The following values are all machine-learning estimates of the named functional's results, rather than calculations or measurements. Some random noise has been added.

Entry for the Sc_i defect directly beside the C_i defect in rutile TiO2 (remark: all defects neutral): estimated HSE06 binding energy = about 0.1 eV.
Checked the estimated HSE06 binding energy (separated minus paired, all defects neutral) for the C-on-P substitution and the F_i defect side by side in zinc-blende GaP and got 0.57 eV.
Next is a complex of Li at a site normally held by W and substitutional Ru on the W site at nearest-neighbour separation in monolayer WSe2, where estimated HSE06 puts the neutral binding energy (referenced to the two isolated neutral defects, positive if pairing is favoured) at about 1.20 eV.
The value we adopt for the estimated r2SCAN relaxed work of separation (cost per unit area of detaching the film, with the impurity on the more favourable face) of Pb(001) deposited over S at an areal density of 7.4 nm^-2 on TiO2-ended SrTiO3(001) (cubic perovskite structure) (remark: not checked against measurements) is 0.2 J/m2.
Based on estimated HSE06, the neutral complex binding energy for SiGe, ordered as zinc blende (the real alloy is random) containing Re on the Si sublattice and an interstitial Ag atom as nearest neighbours is estimated at 1.6 eV.
If you need the pair binding strength (energy by which the neutral pair lies below its separate neutral constituents) for a single S interstitial directly beside a single P atom replacing O in HfSiO4 (I41/amd), estimated HSE06 gives 2.8 eV.
The estimated HSE06 neutral-state binding energy for SiGe, ordered as zinc blende (the real alloy is random) containing the Na interstitial and Be occupying one Ge site as nearest neighbours is about 1.51 eV.
Question: For a single S atom replacing Si at the interface of ZrVSi on Si(001) (remark: an idealized interface), what is the dopant segregation energy (best interface site relative to the semiconductor interior, negative if the interface is preferred) in estimated r2SCAN? Answer: -2.99 eV.
We consider the Tl(0001)/Si2N2O(110) (sinoite structure) stack with S at a coverage of 0.20 ML between the layers (remark: not checked against measurements), for which the estimated r2SCAN work of separation (relaxed, with the impurity staying on whichever surface gives the lower energy) is about 0.6 J/m2.
In the estimated HSE06 description of a single Pt adatom and Cd occupying one Mo site on neighbouring sites in monolayer MoSe2, the binding energy (energy released when two neutral defects form a neutral pair) is about 3.0 eV.
The estimated r2SCAN result for the relaxed adhesion energy (work per area to split the interface, minimized over which surface keeps the impurity) of Ta(110) on MoSi-ended A15-type Mo3Si(001) with 12.6 atoms/nm² of N between them (remark: not checked against measurements) is 1.7 J/m².
Entry for a film of Cu(111) on Zr-ended aluminium diboride-type ZrB2(0001) with B at an areal density of 6.6 nm^-2 at the interface (remark: this method has passed no lab check, and failed one on pairs that react): estimated r2SCAN+rVV10 relaxed separation energy per unit area = 4.71 J/m².
For the work of separation (relaxed, with the impurity staying on whichever surface gives the lower energy) for the In(101)/V-ended VB2(0001) (aluminium diboride structure) stack with C at 0.57 monolayer coverage between the layers (remark: this method has passed no lab check, and failed one on pairs that react), the estimated r2SCAN+rVV10 value is about 2.01 J/m².
